These calculated values have been blurred a little, so none is exact.

The predicted segregation energy at the deepest site for the C impurity in Ru at T = 400 K, using approximate r²SCAN, is about -1.7 eV.
Within approximate r²SCAN, the segregation energy at the deepest site for the Co impurity in Ti at T = 500 K comes to -0.9 eV.
Estimated segregation energy at the deepest site for the N impurity in Co at T = 750 K (approximate r²SCAN): -0.86 eV.
Approximate r²SCAN predicts the segregation energy at the deepest site for the F impurity in Mo at T = 600 K to be about -3.3 eV.
Approximate r²SCAN segregation energy at the deepest site for Zn in Ru at 750 K: about -0.7 eV.
Q: What is the approximate r²SCAN segregation energy at the deepest site for the Mo impurity in Au at T = 900 K? A: 0.0 eV.
Approximate r²SCAN segregation energy at the deepest site for the Pd impurity in Au at T = 750 K: 0.1 eV.
Question: For the W impurity in Ti at T = 650 K, what is the segregation energy at the deepest site in approximate r²SCAN? Answer: -0.6 eV.
The approximate r²SCAN data give the segregation energy at the deepest site for the Si impurity in Pt at T = 450 K as about -1.55 eV.
The approximate r²SCAN prediction for the segregation energy at the deepest site of the Ba impurity in Pd at T = 850 K is about -2.0 eV.
In this work, the segregation energy at the deepest site for Ta in Mo at 650 K at the approximate r²SCAN level is about -0.1 eV.
We consider the Re impurity in Ta at T = 700 K, for which the approximate r²SCAN segregation energy at the deepest site is -0.2 eV.
At the approximate r²SCAN level, the segregation energy at the deepest site for O in Co at 750 K is about -1.4 eV.
If approximate r²SCAN is used for the H impurity in Cu at T = 850 K, the resulting segregation energy at the deepest site is -0.35 eV.
The approximate r²SCAN number for the segregation energy at the deepest site of the Mg impurity in W at T = 900 K is -0.7 eV.
In this work, the segregation energy at the deepest site for Zn in Al at 850 K at the approximate r²SCAN level is about -0.3 eV.
Evaluating the segregation energy at the deepest site for F in Ru at 650 K with approximate r²SCAN gives about -2.1 eV.
